At the ML-r²SCAN level, trigonal AuPtSbO6 [P-31c, No. 163] shows a hole mass of 1.78 m_e.

At the ML-r²SCAN level, monoclinic KEuC2O6 [C2/c, No. 15] shows a hole mass of 3.8 m_e.